Estimated by a model fitted to DFT

* tetragonal WSi2(110) covered by trigonal Ti3O(0001): ML-r²SCAN+rVV10 separation work 4.88 J/m2
* hexagonal SrPd5(10-10) covered by hexagonal Ru(10-10): ML-r²SCAN+rVV10 separation work 4.21 J/m2
* cubic YbHg(111) covered by rhombohedral PtTe(0001): ML-r²SCAN+rVV10 separation work 1.59 J/m2
* P4/mmm CuAu(110) on P63/mmc AuSn(10-10): ML-r²SCAN+rVV10 separation work 1.79 J/m2
* orthorhombic FeSe2(001) covered by orthorhombic RbO(011): ML-r²SCAN+rVV10 separation work 0.49 J/m2
* P21/m TaSe3(001) on I4/mmm TiGa3(112): ML-r²SCAN+rVV10 separation work 1.04 J/m2
* WC-type ZrTe(10-11) covered by AlB2-type YSi2(10-11): ML-r²SCAN+rVV10 separation work 1.85 J/m2
* P4/mbm Ta3B2(111) on P4mm BaTiO3(110): ML-r²SCAN+rVV10 (remark: this method failed a lab check: work of separation) separation work 2.08 J/m2
* orthorhombic TlAgTe(100) covered by TiSi2-type RuAl2(101): ML-r²SCAN+rVV10 separation work 1.15 J/m2
* fluorite-type PtIn2(111) covered by cubic Nb3Sn(111): ML-r²SCAN+rVV10 separation work 2.9 J/m2
* hexagonal Be(0001) covered by orthorhombic MoP2(111): ML-r²SCAN+rVV10 separation work 2.51 J/m2
* Im-3m Na(110) on Im-3m Li(100): ML-r²SCAN+rVV10 separation work 0.66 J/m2